monoclinic Ag2Mg2SeO6 in C2/m; ML-r²SCAN; valence-band hole effective mass 1.43 m₀
LaPdSbO6 in C2; ML-r²SCAN; valence-band hole effective mass 4.5 m₀